Neural-network predictions for materials that may not exist.

We ran ML-r2SCAN on the beta-In2S3 (112) surface (from the bulk band edges) and found that its IP is 6.60 eV.
When amorphous hafnium silicon titanium oxide (Si/(Hf+Si+Ti) = 0.22, Ti/(Hf+Si+Ti) = 0.06) is calculated with ML-r2SCAN with HSE06's shift (remark: a learned potential made the glass; this method failed a lab check), the predicted E_Tauc is 4.59 eV.
We ran ML-r2SCAN on the Bi impurity in HCP Co at T = 550 K and found that its free energy of grain boundary segregation is -0.96 eV.
We ran ML-HSE06 + SOC on In0.125Ga0.875As/In0.1875Al0.8125As0.625P0.375 on GaAs(001) (remark: this method failed a lab check) and found that its CBM of In0.1875Al0.8125As0.625P0.375 relative to In0.125Ga0.875As is 0.24 eV.
We ran ML-r2SCAN on the In2Al2Hf5O16 (101) surface (I-4m2) and found that its IP is 6.86 eV.
When amorphous TeMgAlOx (Te:Mg:Al = 71:23:6) is calculated with ML-r2SCAN with HSE06's shift (remark: a learned potential made the glass; this method failed a lab check), the predicted E_Tauc is 3.75 eV.
When V_Pb in KLiPbF6 (P-31c) (in the growth that favours it most) is calculated with ML-r2SCAN with HSE06 band edges (remark: further charges may be stable), the defect formation energy at mid-gap is 5.47 eV.
We ran ML-r2SCAN+rVV10 with HSE06 band edges on a cubic AlP(110)/rhombohedral Al2O3(0001) junction and found that its VBM of AlP relative to Al2O3 is 2.70 eV.